Compound	Space group	Theory	Shear modulus of elasticity [GPa]
Cl6 K1 Li1 Tc1	#163	ML-r2SCAN+rVV10	9.4